amorphous B68N32 oxide / ML-r²SCAN with HSE06's shift (remark: a learned potential made the glass; this method failed a lab check) / estimated Tauc bandgap E_g: 4.88 eV
a-HfO2-Sc2O3-La2O3-Y2O3 (molar ratio 81:8.3:6.5:4.2) / ML-r²SCAN with HSE06's shift (remark: a learned potential made the glass; this method failed a lab check) / estimated Tauc bandgap E_g: 5.50 eV